{"compound": "KCaUBr₆", "space_group": "No. 163", "method": "ML-r²SCAN+U+rVV10 and HSE06", "ion-clamped dielectric constant": 2.9}
{"compound": "Ca₃Sc₉Al₄Sb₂", "space_group": "No. 71", "method": "ML-r2SCAN", "ΔH_f [eV per atom]": -0.5}
{"compound": "Ru (0001)/YB₆ (111)", "method": "ML-r²SCAN+rVV10", "remark": "this method failed a lab check", "W_sep [J m-2]": 3.4}
{"compound": "(303̄1)-oriented ThGa₃ surface", "space_group": "No. 194", "method": "ML-r2SCAN", "work function [eV]": 3.8}
{"compound": "NbZn₃ on AlGaN₂ (0001)", "method": "ML-r2SCAN", "specific interfacial energy [J m-2]": 1.2}
{"compound": "amorphous Ga–Ge–As–Te–Se (13 at.% Ga, 8 at.% Ge, 21 at.% As, 31 at.% Te and 27 at.% Se)", "method": "ML-HSE06", "remark": "a learned potential made the glass", "predicted electronic band gap ignoring tail states [eV]": 1.7}
{"compound": "Sr₂GeAs₄", "space_group": "No. 122", "method": "ML-HSE06", "ion-clamped dielectric constant": 10}
{"compound": "amorphous Sn–Si–As (56 at.% Sn, 31 at.% Si and 13 at.% As)", "method": "ML-r²SCAN+rVV10", "remark": "a learned potential made the glass", "Young modulus [GPa]": 55}
{"compound": "gallium monoarsenide", "space_group": "No. 186", "system": "Mg atom occupying a Ga lattice site (Mg_Ga)", "method": "ML-r²SCAN+rVV10 with HSE06 band edges", "remark": "further charges may be stable", "(0/-) thermodynamic transition level above the valence band edge [eV]": 0.0}
{"compound": "MoTe₃O₁₂", "space_group": "No. 3", "method": "ML-r2SCAN", "electron band mass [m₀]": 0.9}
{"compound": "amorphous As44Al40Ta16 oxynitride with 7% N", "method": "an ML model of a learned potential", "ρ_mass [g/cc]": 4.2}
{"compound": "Ca₃Si₂As₄", "space_group": "No. 15", "system": "temperature: 300", "method": "ML-r2SCAN", "isotopically pure average lattice thermal conductivity at 300 K (r2SCAN, BTE) [W m⁻¹ K⁻¹]": 4}
{"compound": "CaBeTe₂", "space_group": "No. 160", "system": "Beᵢ diffusion, ion charge: 2, path: the easiest", "method": "ML-HSE06 on a learned potential's paths", "E_m [eV]": 0.4}
{"compound": "Hf2Al3O4", "space_group": "P63/mmc", "system": "(10-13) surface", "method": "an ML model of the study of adsorption in HSE06 (starting from r²SCAN's structures)", "Cl adsorption energy (HSE06) [eV]": -2.5}
{"compound": "cupric chromate", "space_group": "No. 2", "method": "ML-PBEsol+U", "ion-clamped dielectric constant": 5.5}
{"compound": "amorphous Ge–Si–Sb–Se–S (36 at.% Ge, 5 at.% Si, 2 at.% Sb, 8 at.% Se and 49 at.% S)", "method": "an ML model of a learned potential", "ρ_mass [g/cc]": 3.3}
{"compound": "a-Al₂O₃ with a crystalline Ru₃Zr overlayer, with 2 interfacial O atoms per nm²", "method": "ML-r2SCAN", "remark": "a learned potential made the glass", "work of adhesion W_ad for rigid separation [J m-2]": 3.0}
{"compound": "1L-PtS₂ on a WSi₂ (110) electrode", "method": "ML-r²SCAN+rVV10 with HSE06 band edges", "remark": "this method failed a lab check", "Schottky barrier Φ_n [eV]": 1.1}
{"compound": "ZnHgCd₂S₄", "space_group": "No. 121", "system": "temp. 300 K", "method": "ML-r²SCAN+rVV10", "isotopically pure lattice thermal conductivity [W m⁻¹ K⁻¹]": 2.2}
{"compound": "Ga₀.₈₇₅In₀.₁₂₅P/In₀.₁₂₅Ga₀.₈₇₅As₀.₇₅P₀.₂₅ heterostructure, coherently strained to (110)-oriented GaAs₀.₈₇₅P₀.₁₂₅", "method": "ML-HSE06 with spin–orbit coupling", "remark": "this method failed a lab check", "conduction-band edge of In₀.₁₂₅Ga₀.₈₇₅As₀.₇₅P₀.₂₅ above that of In₀.₁₂₅Ga₀.₈₇₅P [eV]": -0.2}
{"compound": "CoMoZnSi", "space_group": "No. 216", "method": "ML-r2SCAN", "ΔH_f [eV per atom]": 0.0}
{"compound": "W₃Ag", "space_group": "No. 223", "method": "ML-r2SCAN", "modulus of elasticity in shear [GPa]": 106}
{"compound": "CaAg₂HfF₈", "space_group": "No. 5", "method": "ML-r2SCAN", "ΔH_f [eV per atom]": -3.2}
{"compound": "hafnium diphosphate", "space_group": "No. 58", "method": "ML-HSE06", "predicted band gap [eV]": 6.9}